AlGaSb2(110) with an YIr2 overlayer by ML-r2SCAN with HSE06 band edges (remark: this method failed a lab check) → Schottky barrier to the conduction band 0.36 eV
Y3Ga6Pb5 (space group Immm), neutral Ga vacancy, Ga-rich by ML-r2SCAN → defect formation enthalpy ΔH_f 0.07 eV
AlGaN2(10-10) with a PdZn overlayer by ML-r2SCAN with HSE06 band edges (remark: this method failed a lab check) → Schottky barrier to the conduction band 2.21 eV
amorphous Ga4Se96 by ML-r2SCAN+rVV10 (remark: a learned potential made the glass) → formation energy per atom 0.04 eV per atom
La3Bi (space group Pm-3m) by ML-r2SCAN → formation energy -0.62 eV per atom
glassy Ta0.8Si0.12Al0.08O2.36 by ML-r2SCAN (remark: a learned potential made the glass) → ε(0) 14.6
AlSb(001) with a CaBi2 overlayer by ML-r2SCAN → interfacial energy σ -0.17 J/m2
YSbO4 (space group Pnc2) by ML-r2SCAN → low-frequency dielectric constant 12.6
KHgF3(100)/CaSO4(010) heterojunction by ML-r2SCAN+rVV10 with HSE06 band edges → valence band discontinuity ΔE_v (positive if higher in the film) 0.96 eV
Im-3m Cr(100) on Pbam PbZrO3(001), fit 2 by ML-r2SCAN+rVV10 with HSE06 band edges (remark: this method failed a lab check) → Schottky barrier to the conduction band 0.28 eV
Sn(100) coating on SrO(110) (rock salt structure) by ML-r2SCAN+rVV10 (remark: this method failed a lab check) → separation work 1.20 J/m2
Sr2MgPtO6 (110) (space group Fm-3m) by ML-r2SCAN → surface energy γ 1.28 J/m2
K2CdSiO4 (space group Pc) by ML-r2SCAN+rVV10 → shear modulus of elasticity 20.3 GPa
MgAs2 (space group P4_32_12) by ML-r2SCAN → isotopically pure average lattice thermal conductivity at 300 K (r2SCAN, BTE) 7.3 W/(m·K)
ZrSeO5 (space group C2/c) by ML-r2SCAN → hole effective mass m_h* 2.52 m_0
La2RuAg3 (space group P6_3/mmc) by ML-r2SCAN → formation energy -0.18 eV per atom
glassy Ge0.2Te0.67S0.13 by ML-r2SCAN+D3 (remark: a learned potential made the glass) → formation energy per atom 0.02 eV per atom
CaSeO4 (space group C2/c) by ML-r2SCAN (remark: without LO-TO splitting) → top zone-centre optical mode 901 cm^-1
Co3PbSnS2 (space group P3m1) by ML-r2SCAN → shear modulus of elasticity 46.1 GPa
amorphous As64Y28Al4Zn4 oxide by ML-r2SCAN with HSE06's shift (remark: a learned potential made the glass; this method failed a lab check) → predicted optical band gap (Tauc) 4.76 eV
Ni(001) coating on Y2Si2O7(110) (thortveitite structure) by ML-r2SCAN+rVV10 with HSE06 band edges → Schottky barrier to the conduction band 2.46 eV
amorphous Y44Hf30Ti13Zr13 oxide by ML-r2SCAN with HSE06's shift (remark: a learned potential made the glass; this method failed a lab check) → predicted optical band gap (Tauc) 4.54 eV
amorphous Al44Zr42La14 oxide by ML-r2SCAN with HSE06's shift (remark: a learned potential made the glass; this method failed a lab check) → predicted optical band gap (Tauc) 5.45 eV
Cu2TcGeTeS4 (space group P1), vanadium atom occupying a Tc lattice site, Δμ at the growth limit of lowest defect ΔH_f by ML-r2SCAN+rVV10 with HSE06 band edges (remark: further charges may be stable) → formation energy for E_F in the middle of the band gap 0.30 eV
Zr4V9Fe2O24 (space group C2/m) by ML-r2SCAN+U → electron effective mass m* 14.0 m_0
Sm4Cd3 (space group R-3) by ML-r2SCAN → shear modulus of elasticity 20.1 GPa
GeS monolayer supported on Td-WTe2 by ML-r2SCAN+rVV10 → rigid work of separation 0.30 J/m2
interface of SiGe (Ge fraction 0.90625) with GaAs0.125P0.0625Sb0.8125, pseudomorphic on Si0.75Ge0.25(001) by ML-HSE06 + SOC (remark: this method failed a lab check) → conduction band discontinuity ΔE_c (positive if higher in the second layer) -0.01 eV
HgNi3O4 (space group P63/mmc), at 300 K by ML-r2SCAN+U → κ_L (isotopically pure) 17.0 W/(m·K)
ZnSiN2 (space group Pmc21), (010) surface by ML-r2SCAN → ionization potential (IP) 5.38 eV
Zr2Ga4C5 (space group R-3m) by ML-r2SCAN → orientation-averaged linear expansion coefficient α(300 K) 7.1 ppm/K
amorphous B58Hf21Al12Ca9 oxide by ML-r2SCAN (remark: a learned potential made the glass) → ε(0) 7.9